Machine-learning estimates, not calculations

crystal; space group; system; functional; remark; result
m-ZrO₂; -; scandium-cobalt pair (Sc_Zr–Coᵢ); ML-predicted hybrid DFT (HSE06); shallow levels aren't counted; (+3/+2) defect level below the bottom of the conduction band 5.15 eV
3C-SiC; -; zirconium–vacancy pair moving on the carbon sublattice, singly positive; ML-predicted DFT (r2SCAN); -; migration barrier 5.4 eV
monoclinic Ga₂O₃; -; manganese-sodium pair (Mn_Ga–Na_Ga); estimated hybrid DFT (HSE06); shallow levels aren't counted; (0/-1) defect level above the top of the valence band 1.44 eV
monoclinic HfO₂; -; indium-sodium pair (In_Hf–Na_Hf); surrogate hybrid DFT (HSE06); shallow levels aren't counted; (0/-1) defect level above the top of the valence band 0.8 eV
diamond cubic Si; Fd3̄m, No. 227; silver-iron pair (Ag_Si–Feᵢ); ML-estimated hybrid DFT (HSE06); -; pair binding energy for Ag_Si⁻¹ + Feᵢ⁰ ⇌ (Ag_Si–Feᵢ)⁻¹ (energy cost of separating the pair) 1.15 eV
wurtzite GaN; -; bromine-vacancy pair (Br_N–Va_Ga); estimated hybrid DFT (HSE06); shallow levels aren't counted; (+2/+1) defect level above the top of the valence band 0.51 eV
c-BAs; -; carbon-iron pair (C_As–Feᵢ); surrogate hybrid DFT (HSE06); -; pair binding energy for C_As⁻¹ + Feᵢ⁺² ⇌ (C_As–Feᵢ)⁺¹ (energy cost of separating the pair) 1.67 eV
InGaZnO4; P2/m; Ca on Ga's site next to Hf on In's site, an ordered alloy; estimated hybrid DFT (HSE06); -; pair binding energy for neutral defects (energy cost of separating the pair) 2.91 eV
beta-Si₃N₄; -; cadmium-germanium pair (Cd_Si–Ge_Si); ML-predicted hybrid DFT (HSE06); shallow levels aren't counted; (-2/-4) defect level above the top of the valence band 5.41 eV
diamond-cubic Ge; Fd3̄m, No. 227; beryllium-zinc pair (Be_Ge–Zn_Ge); surrogate hybrid DFT (HSE06); shallow levels aren't counted; (-1/-2) defect level above the top of the valence band 0.12 eV
quartz-type GeO₂; -; carbon-vacancy pair (C_O–Va_O); estimated hybrid DFT (HSE06); shallow levels aren't counted; (+1/0) defect level above the top of the valence band 2.73 eV
C54 TiSi₂; -; molybdenum–vacancy pair moving on the silicon sublattice; surrogate DFT (r2SCAN); -; migration barrier 1.7 eV